Formula, Space group, Case, Functional, Remark, Result
Sr₂LaAs₃ (strontium lanthanum arsenide), C2/m, (131)-oriented surface, ML-r2SCAN, -, ionization potential 3.56 eV
MgY on Ge(001), -, -, ML-r2SCAN, -, interfacial energy γ -1.75 J m⁻²
Br8 Cl12 Cs5 O5 P2 V3(010) surface, Pm, from the bulk band edges, ML-HSE06, -, ionization potential 7.21 eV
Ag host with La solute at T = 550 K, -, -, ML-r2SCAN, -, Gibbs free energy of grain boundary segregation -0.94 eV
As1 H11 N2 O8 S1, Pc, -, ML-HSE06, -, estimated energy band gap 6.57 eV
ThCoIn intermetallic, P6₃/mmc, -, ML-r2SCAN, -, ΔEf -0.22 eV/atom
Mg₃ZnCu₈O₁₆ (magnesium zinc copper oxide), C2, -, ML-r2SCAN+U, -, effective mass of electrons 1.99 m_e
Ir(111) bonded to LaInO₃(001), -, -, ML-r2SCAN+rVV10 with HSE06 band edges, -, n-type SBH 1.94 eV
Ba2(C2O4)2·7H2O, C2/c, -, ML-r2SCAN+rVV10, -, hole effective mass 14.6 m_e
ZnMn₂F₆ (zinc manganese fluoride), P4₂/mnm, "(100)-oriented surface, from the bulk band edges", ML-r2SCAN+U, -, ionization potential 7.32 eV
crystalline Hf₃Ta/a-ZrO₂ interface, -, -, ML-r2SCAN, a learned potential made the glass, work of adhesion Wad for rigid separation 4.60 J m⁻²
ML SnS/ZrTe₂, -, -, ML-r2SCAN+rVV10 with HSE06 band edges, this method failed a lab check, n-type SBH 1.76 eV
Al2 Ba3 Sb10 Sn1 Zn7, P4₂/m, -, ML-r2SCANh, -, εs 23.3
Ba1 Ge1 Se2, P1, -, ML-HSE06, -, electronic dielectric constant 6.84
Ca₂SnMoS₇ (calcium tin molybdenum sulfide), C2/c, (021)-oriented surface, ML-r2SCAN, -, γ_surf 0.29 J m⁻²
Ba₂AcUO₆ (barium actinium uranium oxide), P2₁/c, "neutral missing Ba atom (V(Ba)), in the barium-rich limit", ML-r2SCAN, -, energy of formation 5.57 eV
glassy Si₁₉.₂Al₁₄.₈B₂.₂O₆₃.₈, -, -, ML-r2SCAN with HSE06's shift, a learned potential made the glass; this method failed a lab check, estimated Eg (Tauc) 6.49 eV
Hf9Ti3Mn4Sn8, P63/mmc, -, ML-r2SCAN, -, Drude plasma energy ħΩ_p 1.73 eV
GaSb/Zn0.25Cd0.75S0.4375Te0.5625 on GaSb(001), -, -, ML-HSE06 + spin-orbit coupling, this method failed a lab check, valence band discontinuity ΔEv (positive if higher in GaSb) 1.01 eV
Ba2MgSb2, Cmc21, -, ML-r2SCAN and r2SCAN+rVV10, -, εs 15.3
amorphous Ge24As15Se46Te15, -, -, ML-r2SCAN+D3, a learned potential made the glass, formation energy per atom -0.07 eV/atom
Ge5 Hg1 In1 Se3, P321, -, ML-r2SCAN+rVV10, -, G 18.3 GPa
Au1 O10 Rh1 U1 V2, P1̄, -, ML-HSE06, -, electronic dielectric constant 4.77
RuAu intermetallic, P3̄m1, "neutral missing Au atom (V(Au)), in the gold-rich limit", ML-r2SCAN, -, energy of formation 0.57 eV
"ScH₂ on Si(001), with Zr segregation", -, -, ML-r2SCAN with HSE06 band edges, this method failed a lab check, n-type SBH 0.16 eV
Sr₂Pd₄TiSi₃ (strontium palladium titanium silicide), P4̄m2, -, ML-r2SCAN, -, Drude plasma energy ħΩ_p 3.00 eV
Si₀.₉₃₇₅Ge₀.₀₃₁₂₅Sn₀.₀₃₁₂₅/Zn₀.₄₃₇₅Cd₀.₁₈₇₅Mg₀.₃₇₅S heterojunction on Ge(110), -, -, ML-HSE06 + spin-orbit coupling, this method failed a lab check, conduction band discontinuity ΔEc (positive if higher in Zn₀.₄₃₇₅Cd₀.₁₈₇₅Mg₀.₃₇₅S) 0.22 eV
Rb4AgF5, I4/m, -, ML-r2SCAN, -, hole effective mass 6.9 m_e
Zr₆AlC₄ (zirconium aluminum carbide), Cmcm, (001)-oriented surface, ML-RPBE, -, DFT-RPBE adsorption energy E_ads of O -3.12 eV
HfZrZnN (hafnium zirconium zinc nitride), Cmcm, -, ML-r2SCAN, -, bulk modulus B 164 GPa
BaCd₂As₂ (barium cadmium arsenide), Pnma, "Ba-site La (La(Ba)), Δμ at the growth limit of lowest defect ΔHf", ML-r2SCAN with HSE06 band edges, further charges may be stable, defect formation energy with EF halfway between the VBM and CBM 0.28 eV
Ag1 Ba1 F1 S1, Cmme, "S-site N (N(S)), Δμ at the growth limit of lowest defect ΔHf", ML-r2SCAN with HSE06 band edges, further charges may be stable, defect formation energy with EF halfway between the VBM and CBM 4.41 eV